Calculated results with some random noise added

Crystal; System; Theory; Remark; Association energy for v_Al(-3) + v_O(0) → v_Al–v_O(-3) [eV]
theta-Al2O3; Al monovacancy immediately neighbouring a vacant O site; approximate HSE06; v_Al(-3) may not be converged; 0.45